# ML estimates for materials that may not exist

[ML-r2SCAN+rVV10] monolayer InSe on W(110): unrelaxed work of separation = 4.2 J/m²
[ML-r2SCAN+U] GeO in C2/m: shear modulus = 22 GPa
[ML-DFT (r2SCAN)] Sm2Ga17 in R-3m: bulk modulus = 70 GPa
[ML-DFT (r2SCAN)] rhombohedral BaCuInSe2 in R3m: shear modulus = 16 GPa
[ML-DFT (r2SCAN)] cubic Zr3Si in Pm-3n, (211)-oriented surface: surface energy = 1.6 J/m2
[ML-DFT (r2SCAN)] monoclinic Na3SiS3 in P21/c, (110)-oriented surface: surface energy = 0.4 J/m2
[ML-r2SCAN+rVV10] amorphous As10S53Se37 (remark: a learned potential made the glass): Young's modulus = 11 GPa
[ML-r2SCAN+U] rhombohedral RbCd2NpBr6 in R3: formation energy = -1.5 eV/atom
[ML-r2SCAN with HSE06's shift] Se0.79Si0.17Te0.04 glass (remark: a learned potential made the glass; this method failed a lab check): estimated Tauc gap = 1.6 eV
[ML-hybrid DFT (HSE06)] orthorhombic BaY2O4 in Pnma: electronic permittivity = 3.8
[ML-hybrid DFT (HSE06)] cubic ScNiSb in F-43m, substitutional Te on the Sb site (remark: further charges may be stable): transition level above valence band (+1/0) = 0.3 eV
[ML-DFT (r2SCAN)] monoclinic MgSi8Pt7O31 in P21/c: bulk modulus = 161 GPa
[ML-r2SCAN+rVV10 with HSE06 band edges] monoclinic LaBi3S6 in P21/m, Bi self-interstitial, in the growth that favours it most (remark: further charges may be stable): formation energy with Fermi level in mid gap = 0.7 eV
[ML-DFT (r2SCAN)] tetragonal Ba5Mg2CdFeS9 in P-42m: estimated band gap = 0.9 eV
[ML-DFT (r2SCAN)] Hf5C4Mg in Immm: bulk modulus = 164 GPa
[ML-DFT (r2SCAN)] tetragonal NaCdP in P4/nmm (remark: without LO-TO splitting): highest zone-center phonon frequency = 260 cm-1
[ML-DFT (r2SCAN)] tetragonal YIn2Au in I-42m: plasma frequency = 3.6 eV
[ML-r2SCAN+rVV10 with HSE06 band edges] Ag (111)/1L-ZrS2 contact (remark: this method failed a lab check): electron barrier = 0.3 eV
[ML-hybrid DFT (HSE06)] monoclinic Ba2LaAg5Se6 in C2/m: estimated band gap = 2.0 eV
[ML-r2SCAN+rVV10] Ti0.73In0.18Si0.09O1.91 glass (remark: a learned potential made the glass): Young's modulus = 115 GPa
[ML-DFT (r2SCAN)] a-SiO2/a-HfO2 (oxide layer: 75% Yb + 25% Zr) (remark: a learned potential made the glass; this method failed a lab check; the HfO2 is largely crystalline): threshold shift = -0.20 V
[ML-r2SCAN with HSE06 band edges] orthorhombic CsLiSiTe3 in C2221, missing Si atom, in the growth that favours it most (remark: further charges may be stable): formation energy with Fermi level in mid gap = 1.3 eV
[ML-DFT (r2SCAN)] monoclinic La4N2Te2S in C2/m, (20-1)-oriented surface, from the bulk band edges: ionization energy = 4.7 eV
[ML-r2SCAN with HSE06 band edges] monoclinic Sr2Zr5N8 in C2/m, substitutional Er on the Sr site, in the growth that favours it most (remark: further charges may be stable): formation energy with Fermi level in mid gap = -0.3 eV